Task: estimate the ML-r2SCAN result for W2CoSi (I4/mmm).
Answer: shear modulus G 132 GPa

Task: estimate the ML-r2SCAN result for Na2YWO4(PO4) (Ibca).
Answer: shear modulus G 30.7 GPa

Task: estimate the ML-r2SCAN result for BaLaPt8B2 (P6/mmm).
Answer: shear modulus G 61 GPa

Task: estimate the ML-r2SCAN result for CaPd7As2 (I4/mmm).
Answer: shear modulus G 36.3 GPa